{"formula": "MgHfNi4", "sg": "F-43m", "xc": "ML-DFT (r2SCAN)", "estimated band gap with spin-orbit coupling [eV]": 0.00}
{"formula": "Ba4As3Te", "sg": "P1", "xc": "ML-r²SCAN+rVV10", "estimated band gap with spin-orbit coupling [eV]": 0.46}
{"formula": "Sr9Y2In6Ga4Cu31", "sg": "Fdd2", "xc": "ML-DFT (r2SCAN)", "estimated band gap with spin-orbit coupling [eV]": 0.01}
{"formula": "Nb3O", "sg": "R-3c", "xc": "ML-DFT (r2SCAN)", "estimated band gap with spin-orbit coupling [eV]": 0.00}
{"formula": "PtBi6Cl10", "sg": "I-42m", "xc": "ML-hybrid DFT (HSE06)", "estimated band gap with spin-orbit coupling [eV]": 1.75}
{"formula": "SrCa2F6", "sg": "I4/mmm", "xc": "ML-hybrid DFT (HSE06)", "estimated band gap with spin-orbit coupling [eV]": 8.94}
{"formula": "KBaAlO3", "sg": "Cc", "xc": "ML-DFT (r2SCAN)", "estimated band gap with spin-orbit coupling [eV]": 4.22}
{"formula": "MgZnCdSe3", "sg": "I41/a", "xc": "ML-hybrid DFT (HSE06)", "estimated band gap with spin-orbit coupling [eV]": 2.38}
{"formula": "Bi3AsS6", "sg": "P21/m", "xc": "ML-HSE06+D3", "estimated band gap with spin-orbit coupling [eV]": 1.01}
{"formula": "Ba2Au3P", "sg": "Fmmm", "xc": "ML-DFT (r2SCAN)", "estimated band gap with spin-orbit coupling [eV]": 0.00}
{"formula": "KNaRuCl6", "sg": "P-31c", "xc": "ML-r²SCAN+rVV10", "estimated band gap with spin-orbit coupling [eV]": 0.39}
{"formula": "ScRhPt6", "sg": "P4/mmm", "xc": "ML-DFT (r2SCAN)", "estimated band gap with spin-orbit coupling [eV]": 0.00}
{"formula": "Al2Ca2S5", "sg": "C2/m", "xc": "ML-r²SCAN+rVV10", "estimated band gap with spin-orbit coupling [eV]": 2.44}
{"formula": "Sr2Pt2Ge3Sn", "sg": "Cm", "xc": "ML-DFT (r2SCAN)", "estimated band gap with spin-orbit coupling [eV]": 0.00}
{"formula": "HfZrGeRh", "sg": "F-43m", "xc": "ML-DFT (r2SCAN)", "estimated band gap with spin-orbit coupling [eV]": 0.01}
{"formula": "GeOF2", "sg": "Pca21", "xc": "ML-hybrid DFT (HSE06)", "estimated band gap with spin-orbit coupling [eV]": 6.22}